Neural-network predictions for materials that may not exist (not calculations).

Calculations on Ca migration by the interstitial mechanism in CaSi4O9 (space group Pmmn) (charge: 2, path: the easiest) with ML-r2SCAN on a learned potential's paths yield a diffusion energy barrier of 2.4 eV.
Calculations on V_Ca migration in orthorhombic CaScO(GaO3) (space group Pnma) (ion charge: 2, path: the easiest) with ML-HSE06 on a learned potential's paths yield a diffusion energy barrier of 1.1 eV.
Calculations on V_Ba migration in cubic CdBa3Te4 (space group P-43m) (ion charge: 2, path: the easiest) with ML-HSE06 on a learned potential's paths yield a diffusion energy barrier of 0.7 eV.
Calculations on Rh migration by the vacancy mechanism in NiRh4 (space group I4/m) (path: the easiest) with ML-r2SCAN on a learned potential's paths yield a diffusion energy barrier of 1.5 eV.
Calculations on V_Bi migration in monoclinic Bi2As (space group C2/m) (path: the easiest) with ML-r2SCAN+rVV10 on a learned potential's paths yield a diffusion energy barrier of 0.5 eV.
With ML-HSE06 on a learned potential's paths, we obtain for Fe migration by the vacancy mechanism in FeP4O12 (space group P-1) (charge: 2, path: the easiest) a diffusion energy barrier of 1.6 eV.
Calculations on O migration by the vacancy mechanism in Hf3ZrO6 (space group Cmm2) (path: the easiest) with ML-r2SCAN on a learned potential's paths yield a diffusion energy barrier of 1.9 eV.
With ML-r2SCAN+rVV10 on a learned potential's paths, we obtain for V_In migration in orthorhombic InAsS3 (space group Pnma) (ion charge: 3, path: the easiest) a diffusion energy barrier of 1.0 eV.
Calculations on migration of the aluminum interstitial in trigonal Fe2VAl (space group P-3m1) (path: the easiest) with ML-r2SCAN on a learned potential's paths yield a diffusion energy barrier of 0.7 eV.
With ML-r2SCAN on a learned potential's paths, we obtain for Co migration by the interstitial mechanism in MnCoSi (space group Pnma) (path: the easiest) a diffusion energy barrier of 1.0 eV.
With ML-r2SCAN+rVV10 on a learned potential's paths, we obtain for migration of the lead interstitial in monoclinic Pb2Mo3O8 (space group C2/m) (ion charge: 2, path: the easiest) a diffusion energy barrier of 0.4 eV.
Calculations on migration of the thallium interstitial in tetragonal SrMg4Tl2 (space group P4_2/mnm) (path: the easiest) with ML-r2SCAN on a learned potential's paths yield a diffusion energy barrier of 0.4 eV.
Calculations on V_Mn migration in monoclinic MnIrGa2 (space group P2_1/c) (path: the easiest) with ML-HSE06 on a learned potential's paths yield a diffusion energy barrier of 1.7 eV.
Calculations on Rb migration by the vacancy mechanism in CsRbUO4 (space group I4mm) (charge: 3, path: the easiest) with ML-HSE06 on a learned potential's paths yield a diffusion energy barrier of 1.2 eV.
Calculations on migration of the oxygen interstitial in tetragonal BaCuO2 (space group P4/mmm) (path: the easiest) with ML-r2SCAN on a learned potential's paths yield a diffusion energy barrier of 1.3 eV.
Calculations on Vac_K migration in orthorhombic Fr6K9V5S8O12 (space group Pnma) (ion charge: 2, path: the easiest) with ML-r2SCAN on a learned potential's paths yield a diffusion energy barrier of 0.6 eV.
With ML-r2SCAN on a learned potential's paths, we obtain for V_Sr migration in triclinic Sr2Al9Ga3RhO23 (space group P1) (ion charge: 2, path: the easiest) a diffusion energy barrier of 2.3 eV.
With ML-r2SCAN+rVV10 on a learned potential's paths, we obtain for V_Cd migration in tetragonal Hg2Cd3SeS4 (space group I-4m2) (ion charge: 2, path: the easiest) a diffusion energy barrier of 0.8 eV.
Calculations on migration of the scandium interstitial in rhombohedral TlScS2 (space group R-3m) (ion charge: 2, path: the easiest) with ML-r2SCAN on a learned potential's paths yield a diffusion energy barrier of 1.5 eV.
With ML-r2SCAN on a learned potential's paths, we obtain for U migration by the vacancy mechanism in U3B2 (space group P4/mbm) (path: the easiest) a diffusion energy barrier of 1.1 eV.
With ML-HSE06 on a learned potential's paths, we obtain for V_Mg migration in monoclinic Mg2Mn(AsO4)2 (space group P2_1/c) (ion charge: 2, path: the easiest) a diffusion energy barrier of 1.9 eV.
Calculations on V_Ga migration in orthorhombic Ba7InGaS2 (space group Imm2) (path: the easiest) with ML-r2SCAN on a learned potential's paths yield a diffusion energy barrier of 1.6 eV.
With ML-HSE06 on a learned potential's paths, we obtain for V_Ag migration in orthorhombic Ag3PSe4 (space group Pmn2_1) (ion charge: 1, path: the easiest) a diffusion energy barrier of 0.3 eV.
Calculations on migration of the hafnium interstitial in monoclinic CaHf8V7As9 (space group C2) (path: the easiest) with ML-r2SCAN on a learned potential's paths yield a diffusion energy barrier of 1.2 eV.
Calculations on migration of the nitrogen interstitial in tetragonal BaZrN2 (space group P4/nmm) (path: the easiest) with ML-r2SCAN on a learned potential's paths yield a diffusion energy barrier of 1.3 eV.
With ML-HSE06 on a learned potential's paths, we obtain for V_O migration in orthorhombic Bi2TeO6 (space group Aea2) (ion charge: -2, path: the easiest) a diffusion energy barrier of 0.6 eV.
Calculations on V_Tl migration in tetragonal Tl2FeSnTe4 (space group I-42m) (ion charge: 1, path: the easiest) with ML-r2SCAN on a learned potential's paths yield a diffusion energy barrier of 0.7 eV.
With ML-r2SCAN+rVV10 on a learned potential's paths, we obtain for V_Ag migration in tetragonal Ag2MgGeTe4 (space group I-42m) (ion charge: 1, path: the easiest) a diffusion energy barrier of 0.6 eV.
Calculations on migration of the gallium interstitial in cubic MnGa4 (space group Im-3m) (path: the easiest) with ML-r2SCAN on a learned potential's paths yield a diffusion energy barrier of 0.4 eV.
Calculations on Li migration by the vacancy mechanism in Cs2LiCoCl6 (space group Immm) (charge: 1, path: the easiest) with ML-r2SCAN+U+rVV10 on a learned potential's paths yield a diffusion energy barrier of 0.8 eV.
With ML-HSE06 on a learned potential's paths, we obtain for K migration by the vacancy mechanism in KHgF3 (space group Pm-3m) (charge: 1, path: the easiest) a diffusion energy barrier of 0.6 eV.
With ML-r2SCAN on a learned potential's paths, we obtain for migration of the nitrogen interstitial in orthorhombic Sc2ZnN (space group Cmcm) (path: the easiest) a diffusion energy barrier of 1.5 eV.